Predictions of a model fitted to DFT for known or invented materials (not simulated directly).

formula & method & remark & result \\
\hline
CuZn(110)/TiO2-terminated SrTiO$_3$(001) interface & ML-r²SCAN+rVV10 with HSE06 band edges & - & n-type SBH 0.30 eV \\
In0.1875Ga0.8125As0.5625P0.4375/In0.0625Al0.3125Ga0.625As on GaAs(110) & ML-HSE06 + SOC & this method failed a lab check & valence-band offset (In$_{0.1875}$Ga$_{0.8125}$As$_{0.5625}$P$_{0.4375}$ minus In$_{0.0625}$Al$_{0.3125}$Ga$_{0.625}$As) -0.04 eV \\